Every entry in this file is a machine-learned estimate of what the listed functional would return, not a calculated or measured result. Some random noise has been added.

Checked the estimated r2SCAN interface segregation energy for an interface between V3Ge and Si(001) containing interstitial N (remark: an idealized interface) and got -2.1 eV.
Our estimated r2SCAN estimate of the relaxed interfacial work of separation for NiAl(110) on orthorhombic perovskite-structured LaScO3(100) with S at an areal density of 7.7 nm^-2 where the two meet (remark: not checked against measurements) is 0.5 J m-2.
According to estimated HSE06, the interstitial trapping energy (energy before capture minus energy after, neutral charge states throughout) for Au at an interstitial site added to a monovacancy with four P substituted in its first shell in diamond-cubic Ge equals 4.12 eV.
For the bulk-to-interface transfer energy (dopant energy at the best interface site minus that in the semiconductor) for the Nb/Ge(111) heterointerface hosting an interstitial Pt atom (remark: an idealized interface), the estimated r2SCAN value is -2.8 eV.
If estimated HSE06 is used for substitutional iron on the germanium site next to substitutional hydrogen on the silicon site (FeGe–HSi) in zinc-blende SiGe (compositionally ordered alloy), the resulting binding energy of the complex (neutral pair from neutral constituents, isolated defects minus complex) is 1.41 eV.
Density functional theory with estimated HSE06 puts the binding energy (positive if they attract) (between neutral defects) for the complex formed by Ru at an interstitial site and Fe at an interstitial site in zinc-blende Si0.5Ge0.5 (ordered alloy phase) at 0.9 eV.
For a pair made of Ru at an interstitial site and Cu incorporated on the Zn sublattice in wurtzite ZnO (#186), the binding energy (positive if they attract) (between neutral defects) expected from estimated HSE06 is about 3.1 eV.
Estimated r2SCAN interfacial work of separation (both surfaces relaxed, impurity retained by the one that binds it more strongly) for the Pt(001)/rutile-structured IrO2(110) interface with S at a dose of 1.0e15 cm^-2 (remark: not checked against measurements): 0.86 J m-2.
The estimated r2SCAN value of the relaxed separation energy per unit area for an overlayer of Sn(100) on Al2O3(100) (β-gallia type) with H at a dose of 1.3e15 cm^-2 at the buried interface (remark: not checked against measurements) is about 0.00 J m-2.
With estimated r2SCAN, the film-substrate work of separation (including relaxation, with the impurity remaining on the surface where it is more stable) for Fe2P-structured Pd2Si(10-11) covered first with 2.3e14 Zr atoms per square centimetre and then with Ag(111) (remark: not checked against measurements) is 1.9 J m-2.
For reference, the estimated HSE06 pairing energy (neutral pair from neutral constituents, isolated defects minus complex) for O on Si's site next to interstitial Ag in zinc-blende SiGe (F-43m, an ordered alloy) is 1.87 eV.
Modelling Be on Sc's site next to interstitial Ti in cubic Sc2O3 (Ia-3) with estimated HSE06, one finds that the pairing energy (positive means attraction) for neutral defects is 6.3 eV.
What does estimated r2SCAN give for the segregation energy (minimum dopant energy over interface sites minus its energy within the semiconductor) of the VSi2 (CrSi2 type)/Ge(001) heterointerface hosting substitutional B on the Ge site (remark: an idealized interface)? about 0.8 eV.
For a system consisting of a layer of Pt(001) on a substrate of rock salt-structured MgO(110) with a sheet density of 6.0e14 F atoms per cm² sandwiched between them (remark: this method failed a lab check: a work of adhesion's change between two substrates), the estimated r2SCAN+rVV10 interfacial work of separation is about 1.7 J m-2.
For a single Bi atom replacing Si where LaGe (relaxed from COD 7222537) meets Si(001) (remark: an idealized interface), the interface segregation energy (referenced to the dopant inside the semiconductor, negative if the best interface site attracts it) at the estimated r2SCAN level of theory is about -1.6 eV.
The relaxed work of adhesion obtained with estimated r2SCAN+rVV10 for the Ba(110)/tungsten carbide-structured MoC(10-10) junction incorporating 7.5 atoms/nm² of N (remark: this method has passed no lab check, and failed one on pairs that react) is 2.0 J m-2.
In the case of an interstitial Zr atom in the interfacial region of V3Ge/Si(110) (remark: an idealized interface), the interfacial segregation energy from estimated r2SCAN is -2.63 eV.
